A (010)-oriented surface of As3Tc4 (Pnma) was studied in ML-RPBE, where its *CO adsorption energy ΔE from RPBE equals -1.54 eV.
Within ML-r2SCAN+rVV10, Cl12CuMg5 (C2/m) is found to have an effective hole mass of 10.5 m_0.
A (011)-oriented surface of Fe5GePt6 (Immm) was studied in ML-r²SCAN, where its workfunction equals 4.67 eV.
Within ML-HSE, CoF6PbZn (P-31c) is found to have an estimated electronic band gap of 4.98 eV.
Within ML-r2SCAN+rVV10, a (210)-oriented surface of BCuTe2 (Pna21) (from the bulk band edges) is found to have an ionization potential (IP) of 4.56 eV.
Within ML-r²SCAN, a (10-13)-oriented surface of BeMgNSi (P63/mmc) is found to have a workfunction of 3.48 eV.
In2O7W (Pna21) (absolute temperature 300 K) was studied in ML-r²SCAN, where its lattice thermal conductivity κl in the absence of isotopic disorder equals 2.68 W m⁻¹ K⁻¹.
Al2HgO6Si (C2) was studied in ML-r²SCAN (remark: without LO-TO splitting), where its maximum zone-center phonon frequency (no LO-TO splitting) equals 992 cm⁻¹.
A (001)-oriented surface of HgLi2S3SnTe (Cm) was studied in ML-RPBE, where its N adsorption energy (RPBE) equals 1.96 eV.
amorphous Hf–Te–Se (28 at.% Hf, 57 at.% Te and 15 at.% Se) was studied in ML-r2SCAN with HSE06's shift (remark: a learned potential made the glass; this method failed a lab check), where its estimated Tauc bandgap Eg equals 1.30 eV.
Within ML-LDA, a (113)-oriented surface of NiPt5 (P4/mmm) is found to have a surface energy σ of 2.12 J m⁻².
Nb5O15Sr3 (C2/m) was studied in ML-r²SCAN, where its compression modulus equals 162 GPa.
Within an ML model of the study of adsorption in HSE06 (starting from r2SCAN's structures), a (0001)-oriented surface of AlCr3Sc2 (P63/mmc) is found to have an OH adsorption energy (HSE06) of -2.08 eV.
Within an ML model of a learned potential, amorphous Y62Si24Sc14 oxynitride with 20% N is found to have a specific mass of 4.49 g/cm3.
Mo2OSeTe2 (Amm2) was studied in ML-r2SCAN+rVV10, where its Drude plasma frequency equals 1.32 eV.
the Co(Br) alloy at 850 K was studied in ML-r²SCAN, where its ΔG_seg (bulk → GB) equals -1.18 eV.